CaNiOP₂ (I4̄m2) / ML-r2SCAN meta-GGA / reflectivity at 550 nm 30 %
LaCo₂AgSi (I4mm) / ML-r2SCAN meta-GGA / reflectivity at 550 nm 52 %
Ba₂Pd₅Si₄ (Cmce) / ML-r2SCAN meta-GGA / reflectivity at 550 nm 45 %
Au₇Mg₄Al (C2/m) / ML-r2SCAN meta-GGA / reflectivity at 550 nm 77 %
MgPdIn2Ge (I4mm) / ML-r2SCAN meta-GGA / reflectivity at 550 nm 66 %
Ti₂MoRh (P4/mmm) / ML-r2SCAN meta-GGA / reflectivity at 550 nm 60 %
Ca₃Mo₁₂Pd (Pmmn) / ML-r2SCAN meta-GGA / reflectivity at 550 nm 58 %
BaSr6YIn8Bi6 (P-6) / ML-r2SCAN meta-GGA / reflectivity at 550 nm 51 %
CaZr₅In₃NiAg (P1̄) / ML-r2SCAN meta-GGA / reflectivity at 550 nm 52 %
Ca₆HfMnZn₁₈Ga₅ (Cmmm) / ML-r2SCAN meta-GGA / reflectivity at 550 nm 61 %
TaO₆Ti₅ (Cmmm) / ML-r2SCAN meta-GGA / reflectivity at 550 nm 58 %
Ag₅Sn₄Hf₂ (C2/m) / ML-r2SCAN meta-GGA / reflectivity at 550 nm 60 %